crystal & space group & system & functional & remark & result \\
\hline
In₀.₇₅Al₀.₀₆₂₅Ga₀.₁₈₇₅As₀.₆₈₇₅P₀.₃₁₂₅/indium phosphide interface on InP₀.₈₁₂₅Sb₀.₁₈₇₅(001) & - & - & ML-HSE06 + SOC & this method failed a lab check & ΔEv (In₀.₇₅Al₀.₀₆₂₅Ga₀.₁₈₇₅As₀.₆₈₇₅P₀.₃₁₂₅ relative to InP) 0.25 eV \\
AgZn₈Ga₆ & R-3, No. 148 & - & ML-r2SCAN & - & predicted electronic band gap 0.00 eV \\
RbCl·2H₂O & P2₁/c, No. 14 & (001)-oriented surface & ML-r2SCAN+rVV10 & - & E_surf 0.26 J m⁻² \\
InOI & P4/nmm, No. 129 & - & ML-r2SCAN and r2SCAN+rVV10 & - & total (electronic + ionic) dielectric constant 11.1 \\
amorphous Ta60Sc17Hf17Si6 oxide & - & - & ML-r2SCAN+rVV10 & a learned potential made the glass & density 7.20 g/cm3 \\
Na₂MnSiO₄ & Pmn2₁, No. 31 & (120)-oriented surface, from the bulk band edges & ML-HSE06 & - & IP 4.72 eV \\
Ta₂V₂GeSi & P4mm, No. 99 & - & ML-r2SCAN & - & rigidity modulus 89 GPa \\
Ag(111) on Sc2O3(110) (bixbyite structure) & - & - & ML-r2SCAN+rVV10 with HSE06 band edges & - & Ec − EF at the interface 2.60 eV \\
Nb3Te on ZnS(110) & - & - & ML-r2SCAN & - & areal energy density of the interface 0.45 J m⁻² \\
Nd₂Si₃O₉ & Cmcm, No. 63 & - & ML-HSE06 & - & total (electronic + ionic) dielectric constant 11.2 \\
silver niobate/Sr₀.₅Pb₀.₅Hf₀.₅Ti₀.₅O₃ interface on SrTiO₃(001) & - & - & an ML model of a dielectric-dependent hybrid + SOC & this method failed a lab check & ΔEv (AgNbO₃ relative to Sr₀.₅Pb₀.₅Hf₀.₅Ti₀.₅O₃) -0.18 eV \\
ScAlV₂O₆ & P1, No. 1 & - & ML-r2SCAN+U and HSE06 & - & total (electronic + ionic) dielectric constant 14.9 \\
Cd₄TeSe₃ & R3m, No. 160 & indium on the cadmium site (In_Cd) & ML-r2SCAN+rVV10 with HSE06 band edges & further charges may be stable & trap level Et − Ev (+/0) 0.90 eV \\
molybdenum disilicide (110)/1L-MoSSe (Se side down) contact & - & - & ML-r2SCAN+rVV10 with HSE06 band edges & this method failed a lab check & Ec − EF at the interface 0.65 eV \\
Bi₃V₂Br₄ & P-1, No. 2 & (001)-oriented surface & ML-r2SCAN+rVV10 & - & E_surf 0.14 J m⁻² \\
BaTa₆TiPb₁₅O₃₃ & Pmm2, No. 25 & - & ML-HSE06 & - & predicted electronic band gap 2.70 eV \\
boron arsenide (110) (F-43m) on a Na₃AgO₂ (110) (Ibam) substrate, fit 2 & - & - & ML-r2SCAN+rVV10 with HSE06 band edges & - & ΔEv (BAs relative to Na₃AgO₂) 0.41 eV \\
Zr₂TiSi₆N₁₂ & P-1, No. 2 & - & ML-r2SCAN & - & formation energy -1.41 eV per atom \\
K3Mo2O6F3 & P63/mmc & - & ML-HSE06 & - & predicted electronic band gap 5.21 eV \\
a-B₀.₅₇Hf₀.₃₅Al₀.₀₈O₁.₃N₀.₂₅ & - & - & ML-r2SCAN & a learned potential made the glass & total dielectric constant (electronic + ionic) 9.7 \\
Hg₇Zn₈SnS₁₆ & C2, No. 5 & - & ML-HSE06 & - & ε∞ 6.73 \\
Zn₀.₁₈₇₅Mg₀.₈₁₂₅S/gallium arsenide interface on GaAs(001) & - & - & ML-HSE06 + SOC & this method failed a lab check & ΔEc (GaAs relative to Zn₀.₁₈₇₅Mg₀.₈₁₂₅S) -0.43 eV \\
scandium arsenide on AlGaN₂ (000-1) & - & - & ML-r2SCAN with HSE06 band edges & this method failed a lab check & Ec − EF at the interface 1.80 eV \\
Al2TiO5 & Cmcm & Bi on Ti's site, in the growth that favours it most & ML-r2SCAN with HSE06 band edges & further charges may be stable & formation energy with the Fermi level at midgap 2.64 eV \\
monolayer MoSe2 on Mo(110) & - & - & ML-r2SCAN+rVV10 with HSE06 band edges & this method failed a lab check & Ec − EF at the interface 0.76 eV \\
C₂H₁₈N₈O₈P₂ & P-1, No. 2 & (010)-oriented surface, from the bulk band edges & ML-r2SCAN & - & IP 6.59 eV \\
Rb₅Pa₅Fe₃Co₂N₂₅ & C2/c, No. 15 & - & ML-r2SCAN+U & - & average electron effective mass 7.8 m0 \\
RaCaMgBe₃P₄ & P2₁/c, No. 14 & - & ML-r2SCAN+rVV10 & - & formation energy -0.87 eV per atom \\
NaTaN₂ & I-42d, No. 122 & - & ML-r2SCAN+rVV10 & - & incompressibility 74 GPa \\
Pnma SrZrO3(010) on Pnnm FeP2(101) & - & - & ML-r2SCAN+rVV10 & this method failed a lab check & interfacial work of separation 1.62 J m⁻² \\
La₃AgIn₂Te₈ & I-42d, No. 122 & (110)-oriented surface & ML-r2SCAN & - & IP 5.38 eV \\
LaMg₂TaN₄ & Pmn2₁, No. 31 & - & ML-GW (G0W0@r2SCAN) & - & predicted electronic band gap 3.88 eV \\